Machine-learning estimates, not calculations

* I4/mcm Cr5B3(112) deposited on Cmcm ScSi(001): estimated r2SCAN+rVV10 work of separation 3.5 J m⁻²